ML estimates for possibly hypothetical materials:

Compound & Functional & Areal energy density of the interface [J m⁻²] \\
\hline
ErSi on AlGaN2(000-1) & ML-r2SCAN & 0.48 \\
Y$_{3}$Si$_{5}$/gallium nitride (000$\bar{1}$) Schottky junction & ML-r2SCAN & 0.26 \\
Ti$_{3}$Rh$_{5}$/gallium nitride (000$\bar{1}$) Schottky junction & ML-r2SCAN & 1.68 \\
Ti2Ga on ZnO(000-1) & ML-r2SCAN & -3.58 \\